# Values estimated by a neural network (not first-principles results)

When InAs0.1875P0.8125/Hg0.5625Cd0.4375S on InP(001) is calculated with ML-HSE06 with spin–orbit coupling (remark: this method failed a lab check), the VBO (first layer relative to the second layer) is 0.49 eV.

When the (010) surface plane of Ba1 Fe1 Ga1 O4 in #63 (from the bulk band edges) is calculated with ML-HSE06, the VBM depth below vacuum is 7.17 eV.